Machine-learning estimates, not calculations

At the surrogate HSE06 level, Mo on Ga's site next to Zr on Ga's site in beta-Ga2O3 in C2/m shows a complex binding energy (positive means attraction) for Mo$_{\mathrm{Ga}}^{0}$ + Zr$_{\mathrm{Ga}}^{+}$ -> (Mo$_{\mathrm{Ga}}$–Zr$_{\mathrm{Ga}}$)$^{+}$ of 0.08 eV.